{"formula": "non-crystalline (SiO2)0.786(La2O3)0.104(B2O3)0.052(ZrO2)0.058", "xc": "ML-r2SCAN with HSE06's shift", "remark": "a learned potential made the glass; this method failed a lab check", "estimated E_Tauc [eV]": 6.30}
{"formula": "amorphous Si61Er26Sr13 oxide", "xc": "ML-r²SCAN", "remark": "a learned potential made the glass", "energy of formation (E_form) [eV per atom]": -3.11}
{"formula": "KMg4P3 (potassium magnesium phosphide)", "sg": "Cmcm", "xc": "ML-r2SCAN+rVV10", "orientation-averaged linear expansion coefficient α(300 K) [×10⁻⁶ K⁻¹]": 15.7}
{"formula": "non-crystalline (ZnO)0.4(WO3)0.36(SiO2)0.24", "xc": "ML-r2SCAN+rVV10", "remark": "a learned potential made the glass", "density (d) [g/cm³]": 4.98}
{"formula": "Cd2ScPaO6 (cadmium scandium protactinium oxide)", "sg": "R3", "xc": "ML-r²SCAN", "estimated VBM–CBM gap [eV]": 3.21}
{"formula": "R-3m Bi2Te2Se(0001) on C2/m Ga2O3(100)", "xc": "ML-r2SCAN+rVV10", "remark": "this method failed a lab check", "work of interfacial separation [J m-2]": 0.31}
{"formula": "SrLa3W2Ru2O12", "sg": "P1", "case": "neutral O-site vacancy (V(O)), oxygen-rich environment", "xc": "ML-r²SCAN", "energy of formation [eV]": 4.70}
{"formula": "Cu (001) deposited on spinel-type ZnAl2O4 (001)", "xc": "ML-r2SCAN+rVV10 with HSE06 band edges", "n-type SBH [eV]": 2.42}
{"formula": "non-crystalline Si0.9Nb0.06B0.04O0.381N1.086", "xc": "ML-r2SCAN+rVV10", "remark": "a learned potential made the glass", "density (d) [g/cm³]": 3.10}
{"formula": "K3Cr2H9 (potassium chromium hydride)", "sg": "P-3m1", "xc": "ML-r²SCAN", "electron effective mass [m_e]": 1.74}
{"formula": "Zr11Cu6Ni4Pd2Pt3", "sg": "P1", "xc": "ML-r²SCAN", "shear modulus of elasticity [GPa]": 48.0}
{"formula": "WIr/CdTe (001) stack", "xc": "ML-r²SCAN", "γ_int [J m-2]": 1.53}
{"formula": "monolayer phosphorene/Ta2Se interface", "xc": "ML-r2SCAN+rVV10 with HSE06 band edges", "remark": "this method failed a lab check", "n-type SBH [eV]": 0.31}
{"formula": "Mg (0001) deposited on rhombohedral trifluoride-type AlF3 (10−10)", "xc": "ML-r2SCAN+rVV10 with HSE06 band edges", "n-type SBH [eV]": 2.28}
{"formula": "Ta2TcGe6 (tantalum technetium germanide)", "sg": "C222", "case": "(130) surface", "xc": "ML-r²SCAN", "vacuum work function [eV]": 4.40}
{"formula": "Al0.625In0.375P/ZnSe, (001) orientation, at the in-plane lattice constant of AlAs0.875Sb0.125", "xc": "ML-HSE06 + SOC", "remark": "this method failed a lab check", "VBO (In0.375Al0.625P relative to ZnSe) [eV]": 0.17}
{"formula": "Fm-3m CaO(100) on Fm-3m ThGe(100)", "xc": "ML-r2SCAN+rVV10", "remark": "this method failed a lab check", "work of interfacial separation [J m-2]": 0.82}
{"formula": "C5H6O6U", "sg": "P21/c", "xc": "ML-G0W0 with spin-orbit coupling", "estimated VBM–CBM gap [eV]": 5.86}
{"formula": "LaUAg2S5 (lanthanum uranium silver sulfide)", "sg": "P-421m", "xc": "ML-r²SCAN", "hole eff. mass [m_e]": 1.39}
{"formula": "Sr2Sc6Sn4Te15 (strontium scandium tin telluride)", "sg": "P21", "case": "Pm at the Sr position (Pm(Sr)), at the allowed chemical potentials that minimize its formation energy", "xc": "ML-r2SCAN with HSE06 band edges", "remark": "further charges may be stable", "formation energy with the Fermi level at midgap [eV]": 0.34}
{"formula": "Cu2HgSiTe3S", "sg": "Cm", "case": "Pt at the Hg position (Pt(Hg))", "xc": "ML-DD-RSH-CAM", "remark": "further charges may be stable", "ε(+1/0) − Ev [eV]": 0.21}
{"formula": "niobium", "case": "dilute In impurity", "xc": "ML-r²SCAN", "enthalpy of solution from the pure element [eV]": -0.33}
{"formula": "Mn2Hf3ReN3 (manganese hafnium rhenium nitride)", "sg": "P4/nmm", "xc": "ML-r²SCAN", "bulk modulus B0 [GPa]": 224}
{"formula": "(010) Cs3BAsP surface", "sg": "Cc", "xc": "ML-r²SCAN", "ionisation energy [eV]": 2.42}
{"formula": "Rh alloyed with Pt (T = 700 K)", "xc": "ML-r²SCAN", "free energy change per solute atom on segregation from the bulk to grain boundaries [eV]": -0.22}
{"formula": "GaAs0.375P0.25Sb0.375/In0.3125Ga0.6875P0.9375Sb0.0625, (001) orientation, at the in-plane lattice constant of Si", "xc": "ML-HSE06 + SOC", "remark": "this method failed a lab check", "CBO (In0.3125Ga0.6875P0.9375Sb0.0625 relative to GaAs0.375P0.25Sb0.375) [eV]": -0.02}
{"formula": "Ti5Si3/diamond (111) stack", "xc": "ML-r2SCAN with HSE06 band edges", "remark": "this method failed a lab check", "n-type SBH [eV]": 4.04}
{"formula": "LaSe/InGaAs2 (001) stack", "xc": "ML-r²SCAN", "γ_int [J m-2]": 0.20}
{"formula": "Pb0.5Ba0.5SnO3/LaSc0.25Ga0.75O3, (001) orientation, at the in-plane lattice constant of SrTiO3", "xc": "an ML model of a dielectric-dependent hybrid + SOC", "remark": "this method failed a lab check", "VBO (Ba0.5Pb0.5SnO3 relative to LaGa0.75Sc0.25O3) [eV]": 0.27}
{"formula": "Sr2SnS4 (strontium tin sulfide)", "sg": "Ama2", "xc": "ML-r2SCAN+rVV10", "hole eff. mass [m_e]": 1.88}
{"formula": "non-crystalline In15Ge45Se13S27", "xc": "ML-r2SCAN with HSE06's shift", "remark": "a learned potential made the glass; this method failed a lab check", "estimated E_Tauc [eV]": 0.55}
{"formula": "(011) intermetallic SnHg3Pd2 surface", "sg": "C2221", "xc": "ML-r²SCAN", "ΔE_H* (r2SCAN) [eV]": 0.08}